Properties predicted by machine learning for materials that may not exist (not first-principles results)

ML-r²SCAN+rVV10 run on amorphous Al41Zn34Zr15Si10 oxide (remark: a learned potential made the glass) finished: Young's modulus = 115 GPa
ML-r²SCAN with HSE06's shift run on a-In49Te25S26 (remark: a learned potential made the glass; this method failed a lab check) finished: predicted Tauc band gap = 0.78 eV